At the ML-DFT-r2SCAN level, rhombohedral LiAlW7Si13N28 (R3) shows a predicted bandgap energy of 2.09 eV.

At the ML-HSE06 + SOC level, Zn0.625Cd0.375S0.8125Se0.1875/ZnSe on a (001) ZnSe substrate (remark: this method failed a lab check) shows a band offset VBM(Zn0.625Cd0.375S0.8125Se0.1875) − VBM(ZnSe) of -0.44 eV.

According to ML-r²SCAN+rVV10, Co(0001) on WC-ended W2C(110) (ζ-Fe2N structure) (remark: this method failed a lab check) has an interface separation energy of 4.29 J m⁻².

According to ML-DFT-r2SCAN, monoclinic Cd3Ga6Se6S4O2 (C2) has an isotopically pure average lattice thermal conductivity at room temperature (r2SCAN, BTE) of 3.4 W/(m·K).

According to ML-DFT-HSE06, the aeschynite-type calcium metaniobate(121) surface (from the bulk band edges) has a VBM depth below vacuum of 8.01 eV.

At the ML-DFT-r2SCAN level, Zr3F2Ge2 (C2/m) shows a bulk modulus B0 of 113 GPa.

At the ML-DFT-r2SCAN level, the monoclinic AcCu2O4(20-1) surface (C2/c) shows a r2SCAN Ead(NH3) of -1.18 eV.

According to ML-DFT-r2SCAN, Ni12CuB5 (Cm) has a bulk modulus B0 of 245 GPa.